Wherever a method is named below, the value is a machine-learned estimate of what it would give, not a calculation or measurement. Some random noise has been added.

In the case of Li_{i}–Ag_{Ge} in Ge (germanium), the Eb for neutral pair from neutral constituents (positive if bound) from ML-predicted HSE06 is 1.37 eV.
For the complex formed when the Ag interstitial joins a dopant-vacancy complex of composition SnV in diamond cubic Si (Fd-3m), the interstitial detachment energy (cost of moving the added interstitial far from the cluster, all species neutral) at the ML-predicted HSE06 level of theory is 3.4 eV.
The binding energy (positive if they attract) (between neutral defects) obtained with ML-predicted HSE06 for a nearest-neighbor Ag(i)–S(i) pair in zinc-blende SiGe (F-43m, atomically ordered alloy) is 1.3 eV.
The interstitial binding energy (relative to the existing neutral cluster and a distant neutral interstitial, positive if bound) for silicon containing Ru at an interstitial site attached to a vacancy decorated with two Ge on adjacent substitutional sites, according to ML-predicted HSE06, is 4.37 eV.
Using ML-predicted HSE06, we find that the interstitial binding energy (relative to the existing neutral cluster and a distant neutral interstitial, positive if bound) for a cluster of two Mg substituted next to a vacancy in diamond-cubic germanium with the N_i defect attached is 3.78 eV.
